{"formula": "Re2Rh", "sg": "P-4c2", "xc": "ML-DFT (PBEsol)", "shear modulus [GPa]": 177}
{"formula": "C2Hf2Sc", "sg": "P-3m1", "xc": "ML-r2SCAN meta-GGA", "bulk modulus K [GPa]": 141}